Ba5Mg4Si2Sn2As4N8 [Cm]; ML-r2SCAN shifted to the HSE06 gap; direct absorption at 589 nm: 4.7 per μm
YDy6LaS12 [#17]; ML-r2SCAN shifted to the HSE06 gap; direct absorption at 589 nm: 0.1 per μm